Approximate values from a learned model for real and hypothetical materials (not calculations)

When P vacancy in Sr4Mg4As3PF4 in Pnma (in the growth that favours it most) is calculated with ML-r2SCAN with HSE06 band edges (remark: further charges may be stable), the formation energy ΔEf with the Fermi level at the center of the bandgap is 0.88 eV.
When Cs2MoO3F4 in P1 is calculated with ML-r2SCAN+rVV10, the modulus of rigidity is 9.3 GPa.
We ran ML-r2SCAN+U+rVV10 on V3ScRb2F12 in R-3m and found that its bulk modulus B0 is 50.9 GPa.
When P6/mmm CoSn(0001) on Pnma SrCaSn(001) is calculated with ML-r2SCAN+rVV10 (remark: this method failed a lab check), the work of interfacial separation is 1.92 J m⁻².